Estimates, from a fitted model

Columns: ML-estimated lattice constant a [nm]; ML-estimated ΔH_f [eV/atom]
BGa₈Rh₄ (I4₁/acd), 0.91 -0.51
Hf₅Co₄Ni (Pm3̄m), 0.351 -0.48
CaGaInSe₄ (P4/nbm), 0.77 -1.13
Si₁.₀₃B₁.₉₇Mo₅ (I4/mcm), 0.603 -0.42
Ca₂H₃C₃S₃Br₂ (P6₃mc), 0.75 -0.74
Nd₅Re₂₄ (I4̄3m), 0.76 0.00
EuIn₂N₀.₀₈As₁.₉₂ (P6₃/mmc), 0.428 -0.72
MgIn9Ni2 (P6/mmm), 0.74 -0.16
ScFe₄As₂ (P4₂/mnm), 0.74 -0.46
P₂S₅ (P6₃/mmc), 0.75 -0.22
RbAg₅Te₃ (P4₂/mnm), 1.39 -0.34
DyMgGa (P6̄2m), 0.74 -0.53
Mg(GaH₄)₂ (P4₂nm), 0.72 -0.01
KCo2Zn3Sn12O30 (P6cc), 0.73 -1.87
CePdSi (P6̄2m), 0.589 -0.96
BaMn2EuH8 (P-3m1), 0.472 -0.44
Pr3WSe6Cl3 (P63/m), 1.13 -1.75
CeTlIn (P-62m), 0.534 -0.51
AgPSe₂ (Fm3̄m), 0.67 -0.13
In₀.₈₅As₀.₁₅ (R3̄m), 0.79 -0.06
Bi₀.₂₉In₁.₇₁Te₃ (R3̄m), 0.67 -0.35
CdCsF₆Fe (Fd3̄m), 0.98 -2.66
Ca₃AsI₃ (Pm3̄m), 0.580 -1.74
YPt₂Pb (Fm3̄m), 0.573 -0.83
Nb₀.₉Ti₀.₁FeSb (F4̄3m), 0.615 -0.34
Rb3Na2AlMo4O16 (I-42d), 0.94 -2.29
Mn3Cu0.42Sn0.58N0.86 (Pm-3m), 0.409 -0.22
Hf₄CrH₇ (P3̄m1), 0.457 -0.46
TiAlSnMo (Pm3̄n), 0.589 -0.36
Ba₂Mn(In₃O₆)₂ (R3̄), 0.78 -2.16
TbSi₃B₂ (P6/mmm), 0.490 -0.42
Cd₀.₈₅Ag₀.₁₅ (P6₃/mmc), 0.448 -0.04